Co4GeS8 in F-43m | ML-r²SCAN | longitudinal g_max 4 mV m/N
ScSbO4 in Pnc2 | ML-r²SCAN | longitudinal g_max 24 mV m/N